## bilayer of Bi2Te2Se
ML-r2SCAN+rVV10 results
remark: this method failed a lab check
W_sep: 0.294 J/m²

## Ba5CaS6 (C2/m), (101) surface, from the bulk band edges
ML-HSE06 results
valence band maximum below the vacuum level: 4.90 eV

## monoclinic Mo3GdSrKO12 (Cc)
ML-r2SCAN+U, with HSE06's ε∞ results
static εr: 10.2

## YSe on 6H-SiC(000-1)
ML-r2SCAN with HSE06 band edges results
remark: this method failed a lab check
Schottky barrier to the conduction band: 2.64 eV

## a-Ti-Sr-Lu-O (cation ratio Ti:Sr:Lu = 37:38:25)
ML-r2SCAN with HSE06's shift results
remark: a learned potential made the glass; this method failed a lab check
estimated Tauc gap: 4.60 eV

## Zn0.125Cd0.875Se/In0.5625Al0.4375As0.5625Sb0.4375 heterojunction, strained to InP (001)
ML-HSE06 with spin–orbit coupling results
remark: this method failed a lab check
conduction band offset Ec(In0.5625Al0.4375As0.5625Sb0.4375) − Ec(Zn0.125Cd0.875Se): 0.69 eV

## orthorhombic RuAgO3 (Pmmm)
ML-r2SCAN results
incompressibility: 178 GPa

## trigonal Ba2OSe (P3121)
ML-r2SCAN results
high-frequency dielectric constant ε∞ (r2SCAN): 4.42

## CrB on c-BN(001)
ML-r2SCAN with HSE06 band edges results
remark: this method failed a lab check
Schottky barrier to the conduction band: 3.08 eV

## MnPt on amorphous Al2O3
ML-r2SCAN results
remark: a learned potential made the glass
ideal work of separation with unrelaxed surfaces: 1.67 J/m²

## Bi-II, dilute S dopant
ML-r2SCAN+rVV10 results
dissolution energy from the elemental solute: 0.09 eV

## triclinic Hf18Al7N12 (P-1)
ML-PBEsol results
shear modulus: 120 GPa

## monoclinic InMnK2ICl6 (P21/c)
ML-r2SCAN and r2SCAN+rVV10 results
static εr: 7.0

## LaOCl(001) (matlockite structure) covered by V(110)
ML-r2SCAN+rVV10 results
remark: this method failed a lab check
ideal work of separation: 0.88 J/m²

## tetragonal ThOSe(001)/cubic InSb(110)
ML-r2SCAN+rVV10 with HSE06 band edges results
valence band offset Ev(ThOSe) − Ev(InSb): -1.34 eV

## monoclinic Mn7NaK3SiC2O18 (C2/m)
ML-r2SCAN results
conduction-band effective mass: 2.77 m0

## tetragonal InAu6V (P4/mmm)
ML-r2SCAN results
remark: without LO-TO splitting
highest Γ-point phonon frequency: 178 cm-1

## trigonal BaMg2Sb2(0001)/hexagonal MnTe(10-10)
ML-r2SCAN+rVV10 with HSE06 band edges results
valence band offset Ev(BaMg2Sb2) − Ev(MnTe): 0.56 eV

## orthorhombic BiAgTeCl2 (Cmcm), native chlorine interstitial, in the growth that favours it most
ML-r2SCAN with HSE06 band edges results
remark: further charges may be stable
ΔHf (EF = E_VBM + Eg/2): 1.51 eV

## hexagonal AuTa4C2P (P-6m2)
ML-PBEsol results
shear modulus: 117 GPa

## La2SiO5(−101) (X1 oxyorthosilicate structure) covered by Bi(0001)
ML-r2SCAN+rVV10 with HSE06 band edges results
Schottky barrier to the conduction band: 3.26 eV

## C12H6Sb3 (C2/c)
ML-r2SCAN+rVV10 results
valence-band hole effective mass: 1.34 m0

## monolayer PdS2 on Ir(110)
ML-r2SCAN+rVV10 results
work of separation without relaxation: 2.65 J/m²

## triclinic Hf2SrO5 (P1)
ML-r2SCAN results
shear modulus: 73 GPa

## hexagonal InGaO3(11-20)/monoclinic Ba2TiO4(001)
ML-r2SCAN+rVV10 with HSE06 band edges results
valence band offset Ev(InGaO3) − Ev(Ba2TiO4): -0.28 eV

## monolayer SnO on Zr(10-10)
ML-r2SCAN+rVV10 results
work of separation without relaxation: 2.22 J/m²

## Cu2YAlTe4 (I-4), (211) surface
ML-RPBE results
E_ads(C) from RPBE: 4.04 eV

## rhombohedral Ga2InLa4 (R-3m), Ga_La + La_Ga antisite pair, charge: 0
ML-r2SCAN results
ΔE for site exchange of a nearby atom pair: 1.87 eV

## Na5Sb6Se12 (P-3m1), (0001) surface
ML-r2SCAN+rVV10 results
WF: 5.88 eV

## orthorhombic Ag2Hf3Cu2 (Cmmm)
ML-r2SCAN results
estimated Eg: 0.00 eV

## tetragonal InGaP2(112) [zincblende (110)]/hexagonal BN(0001)
ML-r2SCAN+rVV10 with HSE06 band edges results
valence band offset Ev(InGaP2) − Ev(BN): 1.33 eV

## a-B-Si-Te-O (cation ratio B:Si:Te = 50:34:16)
ML-r2SCAN+rVV10 results
remark: a learned potential made the glass
Young's modulus: 39.7 GPa